K18 Mg1 Ni2 O12 (P4/mmm) by ML-r²SCAN+rVV10 and HSE06 -> ε_∞ 2.69
La2 Li1 Sb1 Te6 (P21/c) by ML-DFT (r2SCAN) -> directionally averaged lattice thermal conductivity κ_l at 300 K for a monoisotopic composition (Peierls–Boltzmann equation, r2SCAN) 0.66 W/mK